InP15 (space group P-1), (102) surface, from the bulk band edges by ML-DFT-r2SCAN -> IP 5.26 eV